Estimates for ideal, clean interfaces

We ran ML-estimated r2SCAN+rVV10 on LiGa(100) [Fd-3m] on a TiIr₃(100) [Pm-3m] substrate and found that its work of separation per unit area is 3.84 J/m^2.
We ran ML-estimated r2SCAN+rVV10 on Pb(100) [Fm-3m] on a BaTiO₃(100) [P4mm] substrate (remark: this method failed a lab check: work of separation) and found that its work of separation per unit area is 0.63 J/m^2.
We ran ML-estimated r2SCAN+rVV10 on HoMg(100) [Pm-3m] on a Zr₂Si(101) [I4/mcm] substrate and found that its work of separation per unit area is 2.55 J/m^2.
When Pt(001) in contact with Sn-terminated 211 MAX-type Ti₂SnC(0001) is calculated with ML-estimated r2SCAN+rVV10 (remark: this method has passed no lab check, and failed one on pairs that react), the interface separation energy is 4.01 J/m^2.
When Fd-3m LaNi2(110) on Fd-3m ZrW2(110) is calculated with ML-estimated r2SCAN+rVV10, the work of separation per unit area is 4.53 J/m^2.
We ran ML-estimated r2SCAN+rVV10 on Hf₃AlN(010) [Cmcm] on a LaZn(110) [Pm-3m] substrate and found that its work of separation per unit area is 2.82 J/m^2.
When Cu₂ZnGeS₄(110) [I-42m] on a MgSc₂S₄(110) [Fd-3m] substrate is calculated with ML-estimated r2SCAN+rVV10, the work of separation per unit area is 1.38 J/m^2.
We ran ML-estimated r2SCAN+rVV10 on RuAl(110) in contact with Sn-terminated orthorhombic perovskite-type CaSnO₃(010) (remark: this method failed a lab check: a work of adhesion's change between two substrates) and found that its interface separation energy is 2.4 J/m^2.
We ran ML-estimated r2SCAN+rVV10 on BeSe(110) [F-43m] on an AlGaN₂(100) [Pmc2₁] [wurtzite (11-20)] substrate and found that its work of separation per unit area is 0.75 J/m^2.
We ran ML-estimated r2SCAN+rVV10 on Rh(111) [Fm-3m] on a BaZnO₂(0001) [P3₁21] substrate (remark: this method failed a lab check: work of separation) and found that its work of separation per unit area is 1.12 J/m^2.
We ran ML-estimated r2SCAN+rVV10 on ScSb(100) [Fm-3m] on an Y₂C₃(100) [I-43d] substrate and found that its work of separation per unit area is 1.61 J/m^2.
When HfC(100) [Fm-3m] on a CuGaS₂(110) [I-42d] substrate is calculated with ML-estimated r2SCAN+rVV10 (remark: this method failed a lab check: work of separation), the work of separation per unit area is 0.91 J/m^2.